Rough figures, taken from calculations and perturbed at random

Calculations on a beryllium atom occupying an aluminum lattice site adjacent to a tellurium atom occupying an arsenic lattice site in zinc-blende AlAs in F-43m, #216 with approximate HSE yield a binding energy (positive if they attract) (Be_Al(-1) + Te_As(+1) → Be_Al–Te_As(0)) of 0.73 eV.

Calculations on C on As's site next to interstitial H in cubic BAs in F-43m with approximate HSE yield a transition level above valence band (0/-1) of 1.36 eV.

Calculations on iron in an interstitial position in diamond cubic Si with approximate HSE yield a transition level above valence band (+1/0) of 0.38 eV.

With approximate HSE, we obtain for Sc on Ga's site next to interstitial Ga in wurtzite GaN in P63mc (remark: the host may rearrange around Sc_Ga–Ga_i(0)) a binding energy (positive if they attract) (between neutral defects) of 1.01 eV.

Calculations on an iron atom occupying a gallium lattice site adjacent to a zinc atom occupying a gallium lattice site in monoclinic Ga2O3 with approximate HSE yield a binding energy (positive if they attract) (between neutral defects) of 0.53 eV.

Calculations on Mg on Al's site next to interstitial Cu in α-Al2O3 in R-3c with approximate HSE (remark: Mg_Al–Cu_i(+2) can rearrange into a lower defect; Mg_Al–Cu_i can rearrange into a lower defect) yield a binding energy (positive if they attract) (Mg_Al(-1) + Cu_i(+3) → Mg_Al–Cu_i(+2)) of 1.58 eV.

With approximate HSE, we obtain for Mg on B's site next to Si on B's site in h-BN in P63/mmc (remark: the host may rearrange around Mg_B–Si_B(-1)) a binding energy (positive if they attract) (Mg_B(-1) + Si_B(0) → Mg_B–Si_B(-1)) of 1.1 eV.

Calculations on a zinc atom occupying a copper lattice site adjacent to hydrogen in an interstitial position in cuprite Cu2O with approximate HSE yield a transition level below conduction band (+2/+1) of 2.03 eV.

With approximate HSE, we obtain for a chlorine atom occupying a sulfur lattice site adjacent to a nitrogen atom occupying a sulfur lattice site in tungstenite (WS2) in P63/mmc, #194 a binding energy (positive if they attract) (between neutral defects) of 1.34 eV.

With approximate HSE, we obtain for a magnesium atom occupying a hafnium lattice site adjacent to hydrogen in an interstitial position in ferroelectric orthorhombic HfO2 (remark: the host may rearrange around Mg_Hf(0)) a binding energy (positive if they attract) (between neutral defects) of 5.32 eV.

With approximate HSE, we obtain for an aluminum atom occupying a scandium lattice site adjacent to a nitrogen atom occupying an oxygen lattice site in cubic Sc2O3 in Ia-3, #206 (remark: the host may rearrange around Al_Sc–N_O(+3)) a transition level above valence band (+4/+3) of 1.03 eV.

Calculations on a strontium atom occupying a lanthanum lattice site adjacent to an oxygen vacancy defect in hexagonal La2O3 with approximate HSE yield a binding energy (positive if they attract) (between neutral defects) of 3.97 eV.

With approximate HSE, we obtain for a carbon atom occupying an oxygen lattice site adjacent to a nitrogen atom occupying an oxygen lattice site in ZrHfO4 in Pc, #7 (chemically ordered alloy) (remark: a level of C_O–N_O may be missing) a transition level above valence band (+3/+1) of 2.49 eV.

With approximate r²SCAN, we obtain for migration of the Cl(O)–Vac(O) pair in tetragonal SnO (q = +3) (remark: The lowest form's or the saddle's largest moves, in the smaller cell and then in HSE06, add up to over 0.8 Å, so HSE06's value is less sure) a migration barrier (within the (0 0 1) plane) of 0.85 eV.

With approximate HSE, we obtain for Li on Zn's site next to N on O's site in wurtzite ZnO in P63mc (remark: at or just beyond a band edge in HSE06) a transition level above valence band (-1/-2) of 2.55 eV.

With approximate HSE, we obtain for a gallium atom occupying a silicon lattice site adjacent to a magnesium atom occupying a silicon lattice site in 4H-SiC a binding energy (positive if they attract) (Ga_Si(-1) + Mg_Si(-2) → Ga_Si–Mg_Si(-3)) of -0.75 eV.